These calculated values have been blurred a little, so none is exact

| Crystal | Space group | System | Functional | Remark | Pair binding energy (C_S^{×} + O_S^{×} -> (C_S-O_S)^{×}, positive = bound) [eV] |
|---|---|---|---|---|---|
| molybdenite (molybdenum disulphide) | P63/mmc | complex of an O-on-S substitution and a C-on-S substitution (OS–CS) | approximate HSE06 | C_S–O_S(0) has its parts in two layers | 0.27 |